Predictions of a model fitted to DFT for real and hypothetical materials (not simulated directly).

Calculations on a TaC(100) contact to 1L-PbI$_2$ with ML-r²SCAN+rVV10 with HSE06 band edges (remark: this method failed a lab check) yield an electron barrier of -0.49 eV.

With ML-r²SCAN+rVV10 with HSE06 band edges, we obtain for monolayer HfSe2 on Pt(110) (remark: this method failed a lab check) an electron barrier of 0.45 eV.

Calculations on monolayer Bi2Se3 on MoSi2(110) with ML-r²SCAN+rVV10 with HSE06 band edges (remark: this method failed a lab check) yield an electron barrier of -0.78 eV.

With ML-r²SCAN+rVV10 with HSE06 band edges, we obtain for a WSi$_2$(110) contact to 1L-MoSe$_2$ (remark: this method failed a lab check) an electron barrier of 0.60 eV.

With ML-r²SCAN+rVV10 with HSE06 band edges, we obtain for monolayer ZrS2 on HfSiS (remark: this method failed a lab check) an electron barrier of 0.26 eV.

Calculations on a Rh(110) contact to 1L-Bi$_2$Te$_3$ with ML-r²SCAN+rVV10 with HSE06 band edges (remark: this method failed a lab check) yield an electron barrier of -0.48 eV.

With ML-r²SCAN+rVV10 with HSE06 band edges, we obtain for an Ag(111) contact to 1L-α-In$_2$Se$_3$ (octahedral In down) (remark: this method failed a lab check) an electron barrier of -0.55 eV.

With ML-r²SCAN+rVV10 with HSE06 band edges, we obtain for a Pt$_3$Sn(111) contact to 1L-MoSi$_2$N$_4$ (remark: this method failed a lab check) an electron barrier of 0.95 eV.

With ML-r²SCAN+rVV10 with HSE06 band edges, we obtain for an Y(0001) contact to 1L-PdS$_2$ (remark: this method failed a lab check) an electron barrier of 1.17 eV.

With ML-r²SCAN+rVV10 with HSE06 band edges, we obtain for a Pt(111) contact to 1L-PdSe$_2$ (remark: this method failed a lab check) an electron barrier of 1.05 eV.

With ML-r²SCAN+rVV10 with HSE06 band edges, we obtain for monolayer h-BN on Ti(10-10) (remark: this method failed a lab check) an electron barrier of 1.81 eV.

With ML-r²SCAN+rVV10 with HSE06 band edges, we obtain for monolayer SnO on Al(110) (remark: this method failed a lab check) an electron barrier of 1.63 eV.